Machine-learning estimates, not calculations

When I-42m Cu2CdSnTe4(001) on Cmce P(010) is calculated with estimated r²SCAN+rVV10, the work of separation is 0.35 J/m2.
We ran estimated r²SCAN+rVV10 on TiB₂(101̄2) on a NbAs₂(201̄) substrate and found that its work of separation is 3.07 J/m2.
When TaB₂(101̄2) on a ZrW₂(110) substrate is calculated with estimated r²SCAN+rVV10, the work of separation is 4.55 J/m2.
When TiNb₃O₆(101̄1) on a CuPN₂(110) substrate is calculated with estimated r²SCAN+rVV10, the work of separation is 1.55 J/m2.
When CuSe₂(010) on a CuInSe₂(101) substrate is calculated with estimated r²SCAN+rVV10 (remark: this method failed a lab check: work of separation), the work of separation is 0.3 J/m2.
We ran estimated r²SCAN+rVV10 on I4/m Ti5Te4(110) on Im-3m Ta(110) and found that its work of separation is 2.27 J/m2.
When K₂HgO₂(110) on a tetragonal ZrO₂(100) substrate is calculated with estimated r²SCAN+rVV10, the work of separation is 1.34 J/m2.
When NaI(110) on a MgAl₂O₄(110) substrate is calculated with estimated r²SCAN+rVV10, the work of separation is 0.57 J/m2.
We ran estimated r²SCAN+rVV10 on P-4m2 InGaP2(112) [zincblende (110)] on R-3m KDyS2(10-14) and found that its work of separation is 0.58 J/m2.
We ran estimated r²SCAN+rVV10 on Au(100) on a CuAl(001) substrate and found that its work of separation is 3.14 J/m2.
We ran estimated r²SCAN+rVV10 on Pt₂Si(101) on an YSi(001) substrate and found that its work of separation is 2.8 J/m2.
We ran estimated r²SCAN+rVV10 on BiI₃(011̄2) on a CsO(010) substrate and found that its work of separation is 0.55 J/m2.
We ran estimated r²SCAN+rVV10 on La(001) on Ta-ended Ta2AlC(0001) (211 MAX structure) (remark: this method has passed no lab check, and failed one on pairs that react) and found that its work of separation is 2.9 J/m2.
We ran estimated r²SCAN+rVV10 on KYS₂(101̄4) on a LaCuOSe(100) substrate and found that its work of separation is 1.02 J/m2.
We ran estimated r²SCAN+rVV10 on GaS(0001) on a SrZn₂P₂(0001) substrate and found that its work of separation is 0.3 J/m2.
We ran estimated r²SCAN+rVV10 on HfSe₃(101̄) on an InI(010) substrate and found that its work of separation is 0.36 J/m2.
We ran estimated r²SCAN+rVV10 on ScB₂(112̄0) on a ScPt₃(100) substrate and found that its work of separation is 4.4 J/m2.
When CaI₂(0001) on a Sn₂S₃(001) substrate is calculated with estimated r²SCAN+rVV10, the work of separation is 0.16 J/m2.
We ran estimated r²SCAN+rVV10 on Cmcm ZrSi2(010) on P21212 Pd7Se4(010) and found that its work of separation is 3.78 J/m2.
When AgMg(110) on MgWO4(−111) (wolframite structure) is calculated with estimated r²SCAN+rVV10 (remark: this method failed a lab check: a work of adhesion's change between two substrates), the work of separation is 0.89 J/m2.
We ran estimated r²SCAN+rVV10 on Ca₄P₂O(001) on a Ho₂O₂Se(0001) substrate and found that its work of separation is 0.79 J/m2.
We ran estimated r²SCAN+rVV10 on Ag(111) on a Ni₃B(010) substrate and found that its work of separation is 3.15 J/m2.
When Pnma IrGe(011) on P-3m1 SrMg2Sb2(10-11) is calculated with estimated r²SCAN+rVV10 (remark: this method failed a lab check: work of separation), the work of separation is 1.37 J/m2.
When PtSn(101̄1) on a MnIr(110) substrate is calculated with estimated r²SCAN+rVV10, the work of separation is 3.36 J/m2.